Estimates for ideal, clean interfaces

P4/nmm TaMoN(001)/P-3m1 SrMg2N2(0001) junction by surrogate r2SCAN+rVV10 (remark: this method failed a lab check: work of separation) => work of interfacial separation 1.6 J m-2
P-6m2 MoC(10-10)/P42/mnm ZnF2(100) junction by surrogate r2SCAN+rVV10 (remark: this method failed a lab check: work of separation) => work of interfacial separation 0.5 J m-2
P6/mmm YGa2(0001)/Pnnm InS(101) junction by surrogate r2SCAN+rVV10 (remark: this method failed a lab check: work of separation) => work of interfacial separation 2.5 J m-2
Pnma PdSi(011)/C2/m Al2O3(100) junction by surrogate r2SCAN+rVV10 (remark: this method failed a lab check: work of separation) => work of interfacial separation 0.4 J m-2
P21/m Pt6Si5(001)/P21/m Ir4Si5(100) junction by surrogate r2SCAN+rVV10 => work of interfacial separation 3.5 J m-2
Fm-3m Ca(100)/P63/mmc MnTe(10-12) junction by surrogate r2SCAN+rVV10 (remark: this method failed a lab check: work of separation) => work of interfacial separation 1.4 J m-2
Fm-3m YP(100) on R-3c PrAlO3(01-12) by surrogate r2SCAN+rVV10 (remark: this method failed a lab check: work of separation) => work of interfacial separation 0.9 J m-2
Fm-3m Co2FeAl(100)/Cmcm V2B3(010) junction by surrogate r2SCAN+rVV10 => work of interfacial separation 4.8 J m-2
P63mc GaN(0001)A on P-3m1 MgBr2(0001) by surrogate r2SCAN+rVV10 => work of interfacial separation 0.4 J m-2
Fm-3m LaTe(100)/P6/mmm ZrB2(10-11) junction by surrogate r2SCAN+rVV10 => work of interfacial separation 2.1 J m-2
Pm-3m TiTc(111) on Fd-3m LaRh2(110) by surrogate r2SCAN+rVV10 => work of interfacial separation 4.2 J m-2
Pm-3m TaIr3(110)/P-3m1 SiTe2(01-11) junction by surrogate r2SCAN+rVV10 => work of interfacial separation 3.7 J m-2